Properties predicted by machine learning for real and hypothetical materials.

Q: What does ML-rev-vdW-DF2 give for hexagonal NaTiS$_2$ (sodium titanium disulfide) (P6$_3$/mmc)?
A: The estimated band gap is 0.00 eV.

Task: estimate the ML-RPBE result for the (110) face of cubic niobium aluminum nitride (Nb$_3$Al$_2$N) (P4$_1$32).
Answer: adsorption energy of CH3 by RPBE -0.07 eV